Estimates, from a fitted model

For each compound: ML-estimated band gap [electron-volts]; ML-estimated modulus of rigidity [GPa]; ML-estimated indentation hardness [GPa]; ML-estimated energy of formation [eV atom⁻¹]
Na$_{7}$Al$_{2}$In$_{0.6}$B$_{12.4}$H$_{4}$O$_{28}$: 4.62, 29.8, 4.50, -2.47
CsSn$_{0.11}$Ge$_{0.89}$Br$_{3}$: 2.36, 7.8, 0.74, -1.29
Li$_{2}$GePbS$_{1.6}$Se$_{2.4}$: 1.93, 17.8, 1.79, -0.84
K2TlBiH2S4: 1.90, 8.6, 0.76, -0.62
Mn$_{0.24}$TePb$_{0.76}$: 0.49, 19.4, 0.71, -0.37
Ti$_{3}$Fe$_{0.2}$NiB$_{1.8}$O$_{10}$: 2.44, 81, 9.5, -2.81
Ni3TeS6: 0.70, 39.9, 4.79, -0.36
cubic Mn$_{0.92}$Sn$_{0.08}$O (Fm$\bar{3}$m, #225): 3.54, 56, 5.1, -1.95
Ba2AsCu2S5: 1.95, 25.5, 2.25, -1.15
K2Ru(IO3)6: 2.14, 16.2, 2.57, -0.69
H$_{2}$HgO$_{2}$: 3.59, 11.0, 1.52, -0.75
InBi$_{0.4}$Sb$_{1.6}$Se$_{4}$Br: 1.30, 14.3, 0.87, -0.44
C$_{0.05}$Ge$_{0.95}$: 0.59, 52, 7.2, 0.04
Sr2ZnCr0.05Mo0.95O6: 2.58, 51, 7.5, -2.59
CsTi$_{0.15}$Mo$_{1.85}$O$_{6}$: 2.65, 19.7, 3.49, -2.16
Ir(SO$_{4}$)$_{2}$: 1.65, 22.8, 5.8, -1.16